Surrogate-model predictions

{"formula": "P4_2/mnm tantalum dioxide (101) on Cmcm chromium monoboride (021)", "xc": "ML-predicted r²SCAN+rVV10", "work of interfacial separation [J/m2]": 4.07}
{"formula": "P-3m1 discandium carbide (01-11) on Fddd SrN6 (011)", "xc": "ML-predicted r²SCAN+rVV10", "remark": "this method failed a lab check: work of separation", "work of interfacial separation [J/m2]": 1.46}
{"formula": "P-3m1 magnesium bromide (0001) on P6_3mc gallium nitride (0001)A", "xc": "ML-predicted r²SCAN+rVV10", "work of interfacial separation [J/m2]": 0.15}
{"formula": "C2/m indium germanate (010) on Fm-3m hafnium oxide (111)", "xc": "ML-predicted r²SCAN+rVV10", "work of interfacial separation [J/m2]": 1.27}
{"formula": "Pm-3n Nb3Pt (111) on P-3m1 magnesium chloride (0001)", "xc": "ML-predicted r²SCAN+rVV10", "remark": "this method failed a lab check: work of separation", "work of interfacial separation [J/m2]": 0.44}
{"formula": "P6_3/mcm Ta5N6 (0001) on I4/mcm Hf2Ge (112)", "xc": "ML-predicted r²SCAN+rVV10", "work of interfacial separation [J/m2]": 3.76}
{"formula": "Pm-3m TiRe (110) on I4/mmm titanium trialuminide (112)", "xc": "ML-predicted r²SCAN+rVV10", "work of interfacial separation [J/m2]": 4.76}
{"formula": "P4/mmm platinum manganese (001) on Pm-3m ZrRh3 (100)", "xc": "ML-predicted r²SCAN+rVV10", "work of interfacial separation [J/m2]": 5.54}
{"formula": "P-62m TaN(11-20) on R-3m RbLaS2(10-14)", "xc": "ML-predicted r²SCAN+rVV10", "remark": "this method failed a lab check: work of separation", "work of interfacial separation [J/m2]": 0.78}
{"formula": "Pa-3 ruthenium diselenide (100) on R-3m copper aluminum oxide (01-12)", "xc": "ML-predicted r²SCAN+rVV10", "work of interfacial separation [J/m2]": 0.79}
{"formula": "F-43m ZrCoBi(110) on F-43m GaN(110)", "xc": "ML-predicted r²SCAN+rVV10", "work of interfacial separation [J/m2]": 2.4}
{"formula": "P6_3/mmc niobium gallium carbide (0001) on Pm-3m Ba3SnO (110)", "xc": "ML-predicted r²SCAN+rVV10", "work of interfacial separation [J/m2]": 1.57}
{"formula": "Pnma dicalcium silicide (100) on Pnma rubidium tetrachlorozincate (011)", "xc": "ML-predicted r²SCAN+rVV10", "work of interfacial separation [J/m2]": 0.52}
{"formula": "P63/mmc K3Sb(10-11) on P63/mmc K3Bi(10-11)", "xc": "ML-predicted r²SCAN+rVV10", "work of interfacial separation [J/m2]": 0.65}
{"formula": "Fd-3m YRh2(111) on F-43m BN(111)A", "xc": "ML-predicted r²SCAN+rVV10", "remark": "this method failed a lab check: work of separation", "work of interfacial separation [J/m2]": 3.45}
{"formula": "Pnma IrGe(001) on Immm LiC(011)", "xc": "ML-predicted r²SCAN+rVV10", "remark": "this method failed a lab check: work of separation", "work of interfacial separation [J/m2]": 1.16}